Formula	Space group	Case	Theory	Remark	Result
Ge$_4$O$_{12}$TiW	P$\bar{1}$	-	ML-DFT-HSE06	-	electronic permittivity 4.5
Li3Al3Si7B2As8	R3m	temperature: 300	ML-DFT-r2SCAN	-	mean lattice thermal conductivity with one isotope of each element at 300 K by the Boltzmann equation in r2SCAN 8 W/(m K)
As$_5$GeLa$_8$	I$\bar{4}$	(100) surface plane	ML-DFT-r2SCAN	-	work function 2.8 eV
a-Hf–Ti–Te–O (16.7 at.% Hf, 10.7 at.% Ti, 6 at.% Te and 66.7 at.% O)	-	-	ML-r2SCAN+rVV10	a learned potential made the glass	formation energy -3.1 eV/atom
CaLa2Te4	I-42d	-	ML-r2SCAN+rVV10	-	mean lattice thermal conductivity with one isotope of each element at 300 K by the Boltzmann equation in r2SCAN 1.0 W/(m K)
amorphous Co82Si18	-	-	ML-DFT-r2SCAN	a learned potential made the glass	formation energy 0.0 eV/atom
MnTc2N	Cmmm	(100) surface	an ML model of the study of adsorption in HSE06+D4 (starting from r2SCAN+rVV10's structures)	-	adsorption energy of O by HSE06+D4 -0.8 eV
YPdAuSi2	I-4m2	-	ML-DFT-r2SCAN	-	plasma energy in r2SCAN 5.5 eV
K$_2$NaNpSe$_4$	P2/m	-	ML-r2SCAN+rVV10	-	hole mass 3.2 m_e
Ta(110) on ZrO2-ended BaZrO3(001) (cubic perovskite structure)	-	-	ML-r2SCAN+rVV10 with HSE06 band edges	-	electron barrier 0.9 eV
Ba$_2$O$_3$Sr	Cm	(010) surface plane	ML-DFT-r2SCAN	-	ionization potential 3.1 eV
BaInLiS$_5$Si	Cmcm	-	ML-DFT-r2SCAN	-	shear modulus 22 GPa
BaCd$_2$SSe$_4$Zn$_2$	P$\bar{4}$m2	$\mathrm{Ba_{Cd}}$ defect	ML-DD-RSH-CAM	further charges may be stable	transition level above valence band (+1/0) 0.4 eV
Na2CoF5	Immm	-	ML-r2SCAN+U and HSE06	-	static permittivity 6.4
P63/mcm Hf5Ge3(10-10) on C2/m Gd2O3(100)	-	-	ML-r2SCAN+rVV10	this method failed a lab check	work of separation 2.1 J/m²
Mg$_2$O$_{16}$Ti$_7$	R$\bar{3}$	magnesium vacancy migration, ion charge: 2, path: the easiest	ML-HSE06 on a learned potential's paths	-	migration barrier 1.1 eV